Machine-learning estimates, not calculations

P21/m V2O5(001) on P6/mmm Li3N(10-10) was studied in ML-predicted r²SCAN+rVV10, where its W_sep equals 1.36 J m⁻².

R-3m Y2C(10-14) on a P4/nmm WO3(001) substrate was studied in ML-predicted r²SCAN+rVV10 (remark: this method failed a lab check: work of separation), where its W_sep equals 3.85 J m⁻².

Within ML-predicted r²SCAN+rVV10, R-3m KSmS2(10-14) on P42/ncm AuBr(001) is found to have a W_sep of 0.35 J m⁻².

Fm-3m PbSe(100) on a P-3m1 SrMg2As2(10-11) substrate was studied in ML-predicted r²SCAN+rVV10, where its W_sep equals 0.78 J m⁻².

Tl(0001) bonded to YVO4(100) was studied in ML-predicted r²SCAN+rVV10 (remark: this method failed a lab check: a work of adhesion's change between two substrates), where its W_sep equals 0.47 J m⁻².

I4/mmm Pt2Si(112) on P213 RuSi(110) was studied in ML-predicted r²SCAN+rVV10 (remark: this method failed a lab check: work of separation), where its W_sep equals 3.19 J m⁻².

Pbcn Mo2C(111) on Fm-3m NbC(100) was studied in ML-predicted r²SCAN+rVV10, where its W_sep equals 3.37 J m⁻².

Within ML-predicted r²SCAN+rVV10, I4/mcm Mo2B(101) on a P63/mmc Tm(0001) substrate is found to have a W_sep of 3.79 J m⁻².